Estimates, from a fitted model

Each compound, then its ML-estimated total thermal conductivity [W/(cm K)]
Cl3O12Tb is 0.0191
Ti0.02Zr1.1Ir0.98Sb0.9 is 0.072
Ga3Sm is 0.283
ScFe2NbO6 is 0.0302
Ca4.97Nd0.03P3O12F is 0.0204
P21/c Ba0.75Sr2.25GaSb3 is 0.0085
Nb3AlMn4O13 is 0.0203
Fm-3m Ba0.3F2Mg0.7 is 0.0275
P63/mmc FeNd2Sn is 0.0207
LiGd0.7Lu0.3F4 is 0.0355
NaSe2Y is 0.0312
LuNaO8W2 is 0.0285
CsAg3O2 is 0.0086
Mn1.071Ag0.02Zn0.009Se0.05Te0.95 is 0.0172
MgSr2As2 is 0.0147
Bi2Br3I6K3 is 0.00267
FeSbY is 0.0392
GaO25TaTi3V6 is 0.0276
SbSe is 0.0103
CrGe0.2Sn0.8Te3 is 0.0094
AsKS2 is 0.0151
Pbam SiTe4V4 is 0.0167
Mg2Ge0.28Si0.72 is 0.0400
Te3Y2 is 0.0169